ML-r²SCAN gives Sc5MgNi6 in Immm, no. 71 a ħω_p of 5.23 eV. ML-r²SCAN predicts that amorphous SiO2/HfO2 with an oxide layer of 75% La and 25% Nd (remark: a learned potential made the glass; this method failed a lab check; the HfO2 is largely crystalline) has a gate threshold voltage shift of -0.631 V. ML-r²SCAN predicts that a (122)-oriented ZnB2Se4 surface in Pban, no. 50 (from the bulk band edges) has an E_vac − E_VBM of 5.82 eV. ML-r²SCAN predicts that a (100)-oriented γ-NaAlO2 surface has an E_vac − E_VBM of 5.02 eV.